Al2AsP (R3m) by ML-r2SCAN → hydrostatic charge coefficient d_h (absolute value) 0.09 pC/N
C₈H₈ClNO (Cc, monoclinic) by ML-HSE06 → predicted minimum direct band gap 4.26 eV